# Predictions of a model fitted to DFT for real and hypothetical materials

ML-r²SCAN run on Rb2ZnSn [#63], temperature: 300 K finished: κ_L (isotopically pure) = 0.67 W/(m K)
ML-r²SCAN run on strontium orthostannate (Sr2SnO4) [#91], temperature: 300 finished: direction-averaged phonon thermal conductivity of the isotopically pure crystal at 300 K from the Boltzmann transport equation with r2SCAN = 4.5 W/(m K)
ML-r2SCAN+rVV10 run on LiCu3ZrSe4 [#83] finished: direction-averaged phonon thermal conductivity of the isotopically pure crystal at 300 K from the Boltzmann transport equation with r2SCAN = 1.48 W/(m K)
ML-r2SCAN+rVV10 run on SiGe2I2O9 [#114], temperature: 300 K finished: κ_L (isotopically pure) = 2.50 W/(m K)
ML-r²SCAN run on LiAgIn2S4 [#82], temperature: 300 K finished: κ_L (isotopically pure) = 2.39 W/(m K)
ML-r²SCAN run on Sr4ZrTi3O12 [#47], temperature: 300 K finished: κ_L (isotopically pure) = 3.3 W/(m K)
ML-r2SCAN+rVV10 run on MgCdZn2S4 [#12], temperature: 300 finished: direction-averaged phonon thermal conductivity of the isotopically pure crystal at 300 K from the Boltzmann transport equation with r2SCAN = 7.7 W/(m K)
ML-r2SCAN+U run on CaNiP2O7 [P-1], at 300 K finished: κ_L (isotopically pure) = 2.43 W/(m K)
ML-r²SCAN run on lithium pertechnetate (LiTcO4) [#88], temperature: 300 K finished: κ_L (isotopically pure) = 1.32 W/(m K)
ML-r2SCAN+rVV10 run on Ge4OS3 [#6], temperature: 300 K finished: κ_L (isotopically pure) = 4.3 W/(m K)
ML-r²SCAN run on Ce2ThO6 [#71] finished: direction-averaged phonon thermal conductivity of the isotopically pure crystal at 300 K from the Boltzmann transport equation with r2SCAN = 8.8 W/(m K)
ML-r²SCAN run on MnAlSeS [I212121], at 300 K finished: κ_L (isotopically pure) = 6.8 W/(m K)